Machine-learning estimates, not calculations

ML-estimated HSE06 predicts that Si on Hf's site next to interstitial Li in monoclinic HfO2 (remark: shallow levels aren't counted) has a (0/-1) level measured from the valence band maximum of 4.63 eV.
ML-HSE06 gives a nearest-neighbor pair of a Co_i interstitial and C at a Ga site in wurtzite GaN in P63mc (remark: shallow levels aren't counted) a +2/+1 thermodynamic level (from VBM) of 2.69 eV.
surrogate HSE06 gives the C_O-Te_O complex in hafnon, HfSiO4 (remark: shallow levels aren't counted) a ε(+2/+1) − E_V of 3.04 eV.
estimated HSE06 gives Ta at a site normally held by La adjacent to a vacancy left by a missing Al atom in rhombohedral LaAlO3 (remark: shallow levels aren't counted) a ε(+3/+2) above the valence band maximum of 0.24 eV.
estimated HSE06 gives substitutional In on the Sr sublattice next to the Sr vacancy in tetragonal SrTiO3 (remark: shallow levels aren't counted) a thermodynamic charge transition level (+1/-1) from the valence band of 0.64 eV.
surrogate HSE06 predicts that the V_O-Co_i complex in bixbyite Y2O3 (remark: shallow levels aren't counted) has a transition level above valence band (+5/+4) of 0.3 eV.
ML-predicted HSE06 gives the Sc_Ga-H_i pair in zinc-blende GaAs (remark: shallow levels aren't counted) a ε(+1/-1) referenced to the valence band edge of 0.87 eV.
ML-predicted HSE06 gives the Sb_B-Zn_B pair in bulk hexagonal BN (remark: shallow levels aren't counted) a +2/+1 ionization level above the VBM of 0.18 eV.